# Predictions of a model fitted to DFT for real and hypothetical materials (not calculations)

Task: estimate the ML-r2SCAN+U+rVV10 result for Fr7CsNa4Pu4Cl24 (Cc).
Answer: net magnetic moment μ 0.421 μB per atom

Q: What does ML-r2SCAN+U give for Tl3Cu8O16 (P-4)?
A: The net magnetic moment μ is 0.003 μB per atom.